Estimates for ideal, clean interfaces

hexagonal Pt<sub>2</sub>Ge (10-11) on monoclinic ZrO<sub>2</sub> (11-1) | ML-predicted r²SCAN+rVV10 (remark: this method failed a lab check: work of separation) | interfacial work of separation: 1.3 J/m²
cubic YbIn (110) on cubic Cr (111) | ML-predicted r²SCAN+rVV10 | interfacial work of separation: 2.3 J/m²
TiAl (101) bonded to aluminium diboride-structured ScB<sub>2</sub> (10−11) | ML-predicted r²SCAN+rVV10 (remark: this method has passed no lab check, and failed one on pairs that react) | interfacial work of separation: 3.2 J/m²
monoclinic Nb<sub>6</sub>C<sub>5</sub> (11-1) on orthorhombic CuTe (001) | ML-predicted r²SCAN+rVV10 | interfacial work of separation: 1.6 J/m²
Fm-3m Rh(111) on P-421m BaS3(100) | ML-predicted r²SCAN+rVV10 (remark: this method failed a lab check: work of separation) | interfacial work of separation: 2.4 J/m²
cubic SiC<sub>2</sub>N<sub>4</sub> (110) on tetragonal ZrSiO<sub>4</sub> (100) | ML-predicted r²SCAN+rVV10 | interfacial work of separation: 0.5 J/m²
Fm-3m YSe(100) on Fm-3m GdSb(100) | ML-predicted r²SCAN+rVV10 | interfacial work of separation: 1.2 J/m²
Fm-3m MgS(100) on F-43m CuCl(110) | ML-predicted r²SCAN+rVV10 | interfacial work of separation: 0.5 J/m²